# A fitted model's guesses for possibly hypothetical materials (not first-principles results)

Calculations on a Be(0001) coating on Sr2TiO4(001) with ML-r2SCAN+rVV10 with HSE06 band edges yield a Schottky barrier Φn of 1.7 eV.

Calculations on ScAsO3 [R3m, No. 160] with ML-r2SCAN (remark: without LO-TO splitting) yield a top zone-centre optical mode of 759 cm^-1.

With an ML model of a learned potential, we obtain for amorphous Si53Ce47 oxynitride with 20% N a mass per unit volume of 3.8 g cm⁻³.

With ML-r2SCAN, we obtain for Sm3PO3 [C2/m] an electron band mass of 1.5 m_e.